All values below are estimates from a machine-learned model of what the named method would give, not calculations or measurements. Some random noise has been added.

For the Va_P–Ti_i complex in zinc-blende GaP, the binding energy of the complex for neutral defects (positive if bound) at the estimated HSE06 hybrid DFT level of theory is 2.5 eV.
With exchange and correlation described by estimated r2SCAN meta-GGA, the interface segregation energy (lowest-energy interface site minus semiconductor bulk site) for substitutional C at the boundary between SiGe(110) and a film of TiNi (remark: an idealized interface) is -0.6 eV.
[estimated HSE06 hybrid DFT] The binding energy of the added interstitial for the complex formed when interstitial Co joins a vacancy decorated with one Al on adjacent substitutional sites in Si-I (remark: all defects neutral) is 2.9 eV.
The Eb for neutral defects (energy released on pairing) obtained with estimated HSE06 hybrid DFT for Fe on Ge's site next to W on Ge's site in diamond-cubic Ge (Fd-3m) is 1.4 eV.
Here the binding energy (positive if they attract) (between neutral defects) for the Co-vacancy pair (Coᵢ–V_Si) in zinc blende SiGe (an ordered alloy) is given by estimated HSE06 hybrid DFT as 3.37 eV.
The estimated HSE06 hybrid DFT functional places the trap binding energy (last interstitial only, all species neutral, positive if trapped) for the defect in diamond cubic Si (Fd-3m) made by adding interstitial Ti to a complex of one vacancy and three Al on adjoining lattice sites at 2.15 eV.
Modelling the (V_Hf–Na_Si) defect complex in hafnium silicate (I41/amd) with estimated HSE06 hybrid DFT, one finds that the association energy (neutral defects, energy released on pairing) is 3.1 eV.
The estimated HSE06 hybrid DFT binding energy (positive if they attract) (between neutral defects) for the bromine-calcium pair (Br_{O}–Ca_{In}) in bixbyite diindium trioxide is 2.6 eV.
The estimated r2SCAN meta-GGA value of the interface segregation energy (referenced to the dopant inside the semiconductor, negative if the best interface site attracts it) for the Al_i defect sitting between the ErS film and the Si(111) surface (remark: an idealized interface) is about -1.96 eV.
Based on estimated HSE06 hybrid DFT, the complex binding energy (sum of the two neutral formation energies minus that of the neutral pair) for the nearest-neighbour configuration of a single Ge atom replacing Te and a single Cl adatom in 1L-MoTe2 is estimated at about 2.0 eV.
If you need the binding energy (positive if they attract) (between neutral defects) for the Si_O–V_Ce center in fluorite CeO2, estimated HSE06 hybrid DFT gives about 6.6 eV.
The segregation energy per atom (most stable interface position minus a position inside the semiconductor) obtained with estimated r2SCAN meta-GGA for one Zr atom in an interstitial position at the interface of W on SiGe(110) (remark: an idealized interface) is -3.2 eV.
For Ag(111) on tetragonal zirconia-structured ZrO2(001) with F at a dose of 1.1e15 cm^-2 between them (remark: this method failed a lab check: a work of adhesion's change between two substrates), estimated r2SCAN+rVV10 gives the relaxed interfacial work of separation as 1.1 J m-2.
The predicted binding energy (positive if they attract) (between neutral defects) for H on N's site next to Si on N's site in h-BN (P63/mmc), using estimated HSE06 hybrid DFT, is about 3.4 eV.
Checked the estimated r2SCAN meta-GGA relaxed film-substrate work of separation for W(110) on baddeleyite-structured HfO2(001) with 8.2e14 atoms/cm² of N trapped beneath the film (remark: not checked against measurements) and got 1.2 J m-2.
Applied to the complex formed by a Ga vacancy and Mn in an interstitial position in gallium antimonide-I, estimated HSE06 hybrid DFT gives the pair binding energy (positive means attraction) for neutral defects as 2.85 eV.
Modelling Y on Ge's site next to interstitial Na in zinc-blende SiGe (F-43m, an ordered alloy) with estimated HSE06 hybrid DFT, one finds that the binding energy (positive if they attract) (between neutral defects) is 2.10 eV.
The estimated HSE06 hybrid DFT binding energy (positive if they attract) (between neutral defects) for the C_{O}-Ruᵢ associate in cuprite (copper(I) oxide) is about 2.45 eV.
